Learned estimates of DFT results for real and hypothetical materials:

| compound | space group | theory | remark | result |
|---|---|---|---|---|
| La2PtRu3Ge4 | P-4m2 | ML-DFT-r2SCAN | - | estimated bandgap 0.00 eV |
| YSc0.25Ga0.75O3/LaGa0.25Al0.75O3 interface, coherently strained to (001)-oriented YGa0.75Sc0.25O3 | - | an ML model of a dielectric-dependent hybrid + SOC | this method failed a lab check | conduction band offset of LaAl0.75Ga0.25O3 with respect to YGa0.75Sc0.25O3 -0.69 eV |